ML-r2SCAN gives InSeSn (P4/nmm) an intrinsic resistivity at 300 K of 44 μΩ cm.
ML-r2SCAN+rVV10 gives GeHgSe₂Te₂Zn (P2₁) a bulk modulus B of 36 GPa.
ML-r2SCAN predicts that Ga₂Sc(0001) (P6₂22) has an E_vac − EF of 3.8 eV.
ML-r2SCAN with HSE06 band edges predicts that a Mg atom occupying a Ti lattice site (Mg(Ti)) in O₄Sn₂Ti (P4₂/mbc) (at the allowed chemical potentials that minimize its formation energy) (remark: further charges may be stable) has a defect formation energy E^f for a mid-gap Fermi level of 0.4 eV.